- Ru(0001) on KBr(110) (rock salt structure): ML-r2SCAN+rVV10 (remark: this method failed a lab check) reversible work per unit area to separate the interface into two free surfaces 0.58 J/m^2
- W(110) bonded to PbWO4(001): ML-r2SCAN+rVV10 (remark: this method failed a lab check) reversible work per unit area to separate the interface into two free surfaces 1.45 J/m^2